Estimates, from a fitted model

For each compound: ML-estimated C11 [GPa]; ML-estimated melting temperature T_m [kelvin]; ML-estimated hardness [GPa]; ML-estimated bulk modulus B [gigapascals]; ML-estimated Debye temperature [kelvins]
Cr0.95Si0.05 = 360, 2000, 8.2, 180, 632
CdNaF3 = 120, 1100, 1.16, 57, 326
Mn0.91Cr0.09 = 160, 1500, 5.9, 117, 430
Pd0.57Zn0.43 = 220, 1400, 3.77, 151, 313
cubic Sm0.6La1.4C2.949 (I-43d) = 160, 2000, 7.7, 98, 357
PCl5 = 14, 250, 0.66, 7.5, 160
Ni2.736Pt0.304Sb0.88Ta0.08 = 230, 1400, 4.51, 172, 296
tetragonal SrIBr (P4/nmm) = 44, 950, 0.464, 25.2, 157
F2 = 6.3, 78, 0.52, 4.01, 157
BaRbF3 = 71, 1300, 0.81, 38.0, 245
Ba3Mn0.06Mg0.94Sb2O9 = 190, 1900, 6.6, 113, 379
CaAu2F8 = 42, 640, 1.78, 19.5, 187
YbTe0.92S0.08 = 100, 1900, 1.79, 46.9, 192
AuVHf = 220, 1900, 4.84, 157, 260
rhombohedral HgCaO2 (R-3m) = 100, 1600, 3.22, 73, 228
CoCu3 = 190, 1200, 2.69, 145, 360